These calculated values have been blurred a little, so none is exact

approximate DFT-HSE06 gives diffusion of interstitial molybdenum in polar orthorhombic HfO<sub>2</sub> (Pca2<sub>1</sub>) (doubly positive) (remark: If the spin changes on the way, to 2 unpaired electrons, the barrier in r2SCAN could be as low as 2.79 eV; If the spin changes on the way, to 2 unpaired electrons, the barrier in HSE06 could be as low as 2.98 eV) a migration barrier E<sub>m</sub> in the [1 0 0] direction of 3 eV.